C15PN16 (P63mc) was studied in ML-HSE06+D3, where its predicted band gap equals 0.1 eV.